Learned estimates of DFT results for materials that may not exist (not simulated directly):

When a Ga-on-Pb substitution in Zr4Pb5GeO15 (No. 8) (optimal growth conditions for forming the defect) is calculated with ML-r2SCAN with HSE06 band edges (remark: further charges may be stable), the defect formation energy E^f for a mid-gap Fermi level is 1.5 eV.
We ran ML-r2SCAN+rVV10 on ZnK2Se7S (No. 63) (absolute temperature 300 K) and found that its κ_lat without phonon-isotope scattering is 0.5 W/m-K.
We ran ML-r2SCAN meta-GGA on the (221) surface of Mg3TiIr2 (Cmmm) and found that its E_vac − EF is 3.9 eV.
We ran ML-r2SCAN with HSE06's shift on amorphous Al0.6Hf0.4O1.3N0.266 (remark: a learned potential made the glass; this method failed a lab check) and found that its predicted Tauc gap is 4.5 eV.
We ran ML-r2SCAN meta-GGA on Al3Dy2Si2(10-1) surface (No. 12) and found that its surface energy γ is 1.3 J/m².
We ran ML-r2SCAN, quasi-harmonic to first order on HfCo5 (P3m1) and found that its mean linear thermal expansion coefficient at 300 K from r2SCAN is 11 ×10⁻⁶ K⁻¹.
When Sn2Cd2AsP3 (No. 5) is calculated with ML-HSE06 hybrid DFT, the predicted energy gap is 1.0 eV.
We ran ML-r2SCAN meta-GGA on Rh2Zr4N (No. 227) and found that its formation energy from the elements is -1.1 eV/atom.
When Hg3Ta4O12 (Aem2) is calculated with ML-r2SCAN meta-GGA, the bulk modulus is 159 GPa.
When β-Ga2O3(100) with a ZrZn2 overlayer is calculated with ML-r2SCAN meta-GGA, the interface energy per unit area is -1.8 J/m².
We ran ML-HSE06 + SOC on In0.9375Al0.0625As0.875Sb0.125/In0.5625Al0.4375As0.75Sb0.25 on GaSb(001) (remark: this method failed a lab check) and found that its valence band lineup (In0.9375Al0.0625As0.875Sb0.125 measured from In0.5625Al0.4375As0.75Sb0.25) is 0.0 eV.
We ran ML-HSE06 + SOC on In0.875Ga0.125As/InAs0.1875P0.8125 on In0.875Al0.125As(001) (remark: this method failed a lab check) and found that its conduction band lineup (InAs0.1875P0.8125 measured from In0.875Ga0.125As) is 0.4 eV.